compound	theory	remark	modulus of elasticity in tension [GPa]
a-SiYLaON (30.9 at.% Si, 5.1 at.% Y, 3.1 at.% La, 34.1 at.% O and 26.8 at.% N)	ML-r2SCAN+rVV10	a learned potential made the glass	130
amorphous Al64Y28Si8 oxide	ML-r2SCAN+rVV10	a learned potential made the glass	125
amorphous zinc tungsten tellurium indium oxide (W/(Zn+W+Te+In) = 0.23, Te/(Zn+W+Te+In) = 0.17, In/(Zn+W+Te+In) = 0.09)	ML-r2SCAN+rVV10	a learned potential made the glass	60
amorphous tellurium barium oxide (Te0.83Ba0.17O1.83)	ML-r2SCAN+rVV10	a learned potential made the glass	38.0
a-Te-S-Ge (36 at.% S and 6 at.% Ge, balance Te)	ML-r2SCAN+rVV10	a learned potential made the glass	17.8
amorphous yttrium aluminum tantalum oxide (Al/(Y+Al+Ta) = 0.28, Ta/(Y+Al+Ta) = 0.09)	ML-r2SCAN+rVV10	a learned potential made the glass	118
Co-P metallic glass (6 at.% P, balance Co)	ML-DFT (r2SCAN)	a learned potential made the glass; the modulus is about 15% above a fully relaxed glass's	157
amorphous gallium titanium indium strontium oxide (Ti/(Ga+Ti+In+Sr) = 0.31, In/(Ga+Ti+In+Sr) = 0.19, Sr/(Ga+Ti+In+Sr) = 0.18)	ML-r2SCAN+rVV10	a learned potential made the glass	93
amorphous Si64Ca16Sr13B7 oxynitride with 28% N	ML-r2SCAN+rVV10	a learned potential made the glass	87
amorphous hafnium strontium silicon zirconium oxide (Sr/(Hf+Sr+Si+Zr) = 0.26, Si/(Hf+Sr+Si+Zr) = 0.14, Zr/(Hf+Sr+Si+Zr) = 0.08)	ML-r2SCAN+rVV10	a learned potential made the glass	99
amorphous C55Si25N11B9 at 2.224 g/cm³	ML-r2SCAN+rVV10	a learned potential made the glass	180
a-Te-Zr-In (20 at.% Zr and 12 at.% In, balance Te)	ML-r2SCAN+rVV10	a learned potential made the glass	27.0
amorphous Si64Nb25Na11 oxide	ML-r2SCAN+rVV10	a learned potential made the glass	57
a-As-Se-Te (32 at.% Se and 28 at.% Te, balance As)	ML-r2SCAN+rVV10	a learned potential made the glass	17.0
a-As-Te-Ga (29 at.% Te and 10 at.% Ga, balance As)	ML-r2SCAN+rVV10	a learned potential made the glass	26.5
amorphous Ge74Ta19S7 oxide	ML-r2SCAN+rVV10	a learned potential made the glass	55